| Crystal | Space group | Functional | Remark | Highest zone-center phonon [cm-1] |
|---|---|---|---|---|
| orthorhombic Bi4Mg3O15Sr6 | Aem2 | ML-r²SCAN | without LO-TO splitting | 686 |
| Cd2Sn3O8 | C2/m | ML-r²SCAN0 | without LO-TO splitting | 673 |